Estimated by a model fitted to DFT

baddeleyite-type HfO$_2$, Cu dopant on a Hf site adjacent to a Mg dopant on a Hf site by ML-hybrid DFT (HSE06) -> binding energy (energy released on pairing) for Cu$_\text{Hf}$ (q = -1) + Mg$_\text{Hf}$ (q = 0) ⇌ (Cu$_\text{Hf}$-Mg$_\text{Hf}$) (q = -1) 1.18 eV